Machine-learning estimates, not calculations

We ran estimated HSE06 on Ni on C's site next to vanadium (V, which isn't a vacancy) on Si's site in 4H-SiC (space group P63mc) (remark: shallow levels aren't counted) and found that its charge-state transition level (+3/+2) under the CBM is 3.02 eV.